Approximate values: calculated results with some random noise added.

System: the P–C complex (P_Si–C_N) in sinoite (disilicon dinitride oxide); functional: approximate HSE06; binding energy of the complex (neutral defects, positive if bound): about 4.28 eV.
The approximate HSE06 result for the binding energy of the complex (neutral defects, positive if bound) of Cu on Ga's site next to interstitial Li in zinc-blende GaAs (F-43m) is 2.07 eV.
The value we adopt for the approximate HSE06 binding energy of the complex (neutral defects, positive if bound) of the Sc–La complex (Sc_Hf–La_Hf) in HfZrO4 (hafnium zirconate) (Pc, alloy in an ordered configuration) (remark: the host may rearrange around La_Hf–Sc_Hf(0)) is 0.59 eV.
For Y on Zr's site next to interstitial H in monoclinic ZrO2 (P21/c), the approximate HSE06 binding energy of the complex (neutral defects, positive if bound) is 4.9 eV.
For reference, the approximate HSE06 binding energy of the complex (neutral defects, positive if bound) for the C–Be complex (C_As–Be_B) in cubic boron monoarsenide (F-43m) (remark: Be_B–C_As(0) may not be converged) is 0.49 eV.
